ML estimates for real and hypothetical materials (not simulated directly).

Calculations on Au(111)/Si-terminated Ti$_{3}$SiC$_{2}$(0001) with ML-r²SCAN+rVV10 (remark: this method failed a lab check) yield a work of adhesion (capped at twice the metal surface energy) of 2.44 J m⁻².
Calculations on thallium replacing lead (Tl$_{\mathrm{Pb}}$) in cubic PbSe in Fm$\bar{3}$m, #225 (in the growth that favours it most) with ML-r²SCAN+rVV10 with HSE06 band edges (remark: further charges may be stable) yield a formation energy at the VBM for charge state 0 of 0.18 eV.
Calculations on monoclinic CuTaO$_{2}$ in P2/m, #10 with ML-DD-r²SCANH with spin-orbit coupling yield an E$_{g}$^dir − E$_{g}$ (DD-r2SCANH) of 0.083 eV.
With ML-PBEsol, we obtain for tetragonal SrSb$_{9}$Se in P4/nmm, #129 a volumetric mass density of 6.40 g/cm³.